formula	theory	remark	n-type barrier height [eV]
TiAl3(101) contact to LaSeF(10-12), fit 2	ML-r2SCAN+rVV10 with HSE06 band edges	this method failed a lab check	0.07
Fm-3m Pd(110) on R-3m RbSmO2(10-14), fit 3	ML-r2SCAN+rVV10 with HSE06 band edges	this method failed a lab check; 4f levels left out	2.39